# Surrogate-model predictions for known or invented materials

Calculations on a neutral Mg vacancy in MgPdBi (F-43m) (Mg-rich) with ML-DFT-r2SCAN yield a formation enthalpy of 1.94 eV.
With ML-DFT-r2SCAN, we obtain for a neutral Y vacancy in Cd3Y2N4 (C2/c) (Y-rich) a formation enthalpy of 8.27 eV.
With ML-DFT-r2SCAN, we obtain for a neutral copper-site vacancy (v_Cu) in orthorhombic Cs2CuVSe4 (Fddd, #70) (Cu-rich conditions) a formation enthalpy of 1.55 eV.
Calculations on a neutral O vacancy in Bi2CuCoO6 (C2/c) (O-rich) with ML-DFT-r2SCAN yield a formation enthalpy of 1.09 eV.
Calculations on a neutral zirconium-site vacancy (VZr) in tetragonal YZr2Si2 (P4/mbm, #127) (Zr-rich conditions) with ML-DFT-r2SCAN yield a formation enthalpy of 3.43 eV.
With ML-DFT-r2SCAN, we obtain for a neutral oxygen-site vacancy (VO) in rhombohedral Ca3SeO6 (R-3, #148) (O-rich conditions) a formation enthalpy of 3.17 eV.
With ML-DFT-r2SCAN, we obtain for a neutral zinc-site vacancy (VZn) in cubic ZnNi2Se4 (Fd-3m, #227) (Zn-rich conditions) a formation enthalpy of 1.91 eV.
With ML-r2SCAN+rVV10, we obtain for a neutral tellurium-site vacancy (VTe) in orthorhombic Cu3TaTeSe3 (Fdd2, #43) (Te-rich conditions) a formation enthalpy of 3.61 eV.
Calculations on a neutral Cu vacancy in CuSRhN (R3m) (Cu-rich) with ML-DFT-r2SCAN yield a formation enthalpy of 0.68 eV.
Calculations on a neutral oxygen-site vacancy (VO) in monoclinic Cu5Mg4Te3O18 (C2/c, #15) (O-rich conditions) with ML-DFT-r2SCAN yield a formation enthalpy of 2.44 eV.
Calculations on a neutral Pb vacancy in La2Pd2Pb (P4/mbm) (Pb-rich) with ML-DFT-r2SCAN yield a formation enthalpy of 2.04 eV.
With ML-DFT-r2SCAN, we obtain for a neutral oxygen-site vacancy (VO) in orthorhombic La2Cr3O12 (Fddd, #70) (O-rich conditions) a formation enthalpy of 3.13 eV.